Surrogate-model predictions for materials that may not exist:

At the ML-r²SCAN with HSE06 band edges level, the interface between LaRh$_{3}$ and c-BN (001) (remark: this method failed a lab check) shows a Schottky barrier height for electrons of 4.0 eV.
According to ML-r2SCAN meta-GGA, Re3Ru on amorphous Al2O3 (remark: a learned potential made the glass; this method failed a lab check) has an effective work function (EWF) of 4.3 eV.
According to ML-r2SCAN meta-GGA, a dilute V solute in Rh in Fm-3m has an impurity solution energy relative to its pure element of -1.7 eV.
According to ML-r2SCAN meta-GGA, DyFe2Ni2B in Cmm2 has a bulk modulus K of 155 GPa.
At the ML-r²SCAN+rVV10 level, a SrSnB$_{2}$O$_{6}$(10-17) slab in R-3 shows a surface formation energy of 1.1 J/m^2.
At the ML-r²SCAN on a learned potential's paths level, v$_\text{Mg}$ migration in Ga$_{2}$MgGeN$_{4}$ in I-42m (ion charge: 2, path: the easiest) shows a migration energy of 2.9 eV.
At the ML-r2SCAN meta-GGA level, the interface between ZrRu$_{2}$ and N-terminated diamond (110) shows a γ$_{int}$ of 4.6 J/m^2.
At the ML-r2SCAN meta-GGA level, an Am$_{6}$YO$_{12}$(10-11) slab in R-3 shows a surface formation energy of 1.1 J/m^2.
According to ML-r²SCAN+U, the Hf_Pd–Pd_Hf double antisite in HfPdO$_{4}$ in P2/c (charge: 0) has an E$_{f}$ (close antisite pair) of 0.8 eV.
At the ML-r²SCAN+U level, RbSn2MoF8 in Pm shows a ΔH$_{f}$ of -2.7 eV per atom.
At the ML-r²SCAN, quasi-harmonic to first order level, AlNb$_{2}$C in P6$_{3}$/mmc shows a r2SCAN-calculated average linear thermal expansivity at T = 300 K of 6 ppm/K.
According to ML-r²SCAN with HSE06's shift, Mg$_{0.53}$B$_{0.22}$Bi$_{0.2}$W$_{0.05}$O$_{x}$ glass (remark: a learned potential made the glass; this method failed a lab check) has a predicted Tauc gap of 4.0 eV.
According to ML-r2SCAN meta-GGA, MoCu$_{2}$O$_{5}$ in C2/c has a ΔH$_{f}$ of -1.4 eV per atom.
At the ML-PBEsol+U level, Fe$_{8}$TlHf$_{7}$F$_{45}$ in P-1 shows an optical dielectric constant of 2.4.
At the ML-HSE06 + spin-orbit coupling level, the In$_{0.1875}$Al$_{0.125}$Ga$_{0.6875}$As$_{0.8125}$P$_{0.1875}$/In$_{0.0625}$Al$_{0.875}$Ga$_{0.0625}$As heterojunction, coherently strained to (001)-oriented GaAs (remark: this method failed a lab check) shows a conduction band offset E$_{c}$(In$_{0.0625}$Al$_{0.875}$Ga$_{0.0625}$As) − E$_{c}$(In$_{0.1875}$Al$_{0.125}$Ga$_{0.6875}$As$_{0.8125}$P$_{0.1875}$) of 0.1 eV.
According to ML-r²SCAN+rVV10, amorphous Si58Hf30Cu12 oxide (remark: a learned potential made the glass) has an elastic modulus (E) of 79 GPa.
According to ML-r²SCAN+rVV10 with HSE06 band edges, MgS (100) [Fm-3m]/ZnCaTe$_{2}$ (001) [P-4m2] [zincblende (100)] has a valence band offset E$_{v}$(MgS) − E$_{v}$(ZnCaTe$_{2}$) of -1.1 eV.
According to ML-r2SCAN meta-GGA, Pd$_{3}$Sn$_{2}$Cu$_{4}$ in Cmmm has a Drude plasma energy ħΩ_p of 6.2 eV.
At the ML-r²SCAN+rVV10 level, P63/mmc Pt2B(10-10) on Fm-3m CaS(100) (remark: this method failed a lab check) shows a W$_{sep}$ of 1.2 J/m^2.
According to an ML model of a dielectric-dependent hybrid + spin-orbit coupling, the β-Ga$_{1.5}$In$_{0.5}$O$_{3}$/β-Al$_{1.25}$In$_{0.5}$Ga$_{0.25}$O$_{3}$ heterojunction, coherently strained to (−201)-oriented β-Al$_{0.25}$In$_{0.25}$Ga$_{1.5}$O$_{3}$ (remark: this method failed a lab check) has a conduction band offset E$_{c}$(β-Al$_{1.25}$In$_{0.5}$Ga$_{0.25}$O$_{3}$) − E$_{c}$(β-In$_{0.5}$Ga$_{1.5}$O$_{3}$) of 0.8 eV.
At the ML-r²SCAN with HSE06 band edges level, a missing Ca atom (v$_\text{Ca}$) in calcium cyanamide in R-3m (at the allowed chemical potentials that minimize its formation energy) (remark: further charges may be stable) shows a formation energy with the Fermi level at midgap of 3.6 eV.
According to ML-HSE06 hybrid DFT, an Al-for-Si substitution (Al$_\text{Si}$) in RuFeTiSi in F-43m (remark: further charges may be stable) has a (0/-1) CTL above the VBM of 0.0 eV.
According to ML-r2SCAN meta-GGA, the interface between ScSe and Ge (111) has a γ$_{int}$ of 0.2 J/m^2.
According to ML-HSE06 hybrid DFT, Si$_{0.39}$La$_{0.24}$Sc$_{0.25}$Al$_{0.12}$O$_{x}$ glass (remark: a learned potential made the glass) has a predicted energy gap including band tails of 5.7 eV.
According to ML-r²SCAN+rVV10, amorphous Al88Cr12 oxide (remark: a learned potential made the glass) has an elastic modulus (E) of 154 GPa.
At the ML-r2SCAN meta-GGA level, Rh$_{2}$Mg$_{3}$P$_{2}$ in Cmcm shows a Drude plasma energy ħΩ_p of 3.5 eV.
According to ML-HSE06 + spin-orbit coupling, the AlSb/Al$_{0.25}$In$_{0.75}$P heterojunction, coherently strained to (001)-oriented InP (remark: this method failed a lab check) has a conduction band offset E$_{c}$(In$_{0.75}$Al$_{0.25}$P) − E$_{c}$(AlSb) of -0.3 eV.
At the ML-HSE06 hybrid DFT level, As–Sb–Te glass (12 at.% As, 4 at.% Sb and 84 at.% Te) (remark: a learned potential made the glass) shows a predicted electronic gap not counting tail states of 1.1 eV.
At the ML-r2SCAN meta-GGA level, TlTaP$_{2}$O$_{8}$ in P-3m1 shows a m$_{h}$* of 5 m_0.
At the ML-r2SCAN meta-GGA level, YLi$_{3}$As$_{2}$ in Imm2 shows a ΔH$_{f}$ of -1.1 eV per atom.
At the ML-r²SCAN+rVV10 level, Ag (001)/layered boron nitride-type BN (0001) (remark: this method failed a lab check) shows a W$_{sep}$ of 0.4 J/m^2.
According to ML-r2SCAN meta-GGA, the a-SiO$_{2}$/a-HfO$_{2}$ heterostructure with a ternary oxide interlayer of 50 cation% Al and 50 cation% Tl (remark: a learned potential made the glass; this method failed a lab check; the HfO2 is largely crystalline) has a shift in threshold voltage of -0.73 V.